Estimates for ideal, clean interfaces

ML-estimated r²SCAN+rVV10 gives tetragonal AgLaOS (001) covered by trirutile MgSb2O6 (001) a work of separation of 1.04 J/m².
ML-estimated r²SCAN+rVV10 predicts that R-3m RbDyS2(10-11) on P-3m1 CaZn2As2(10-11) has a work of separation of 0.63 J/m².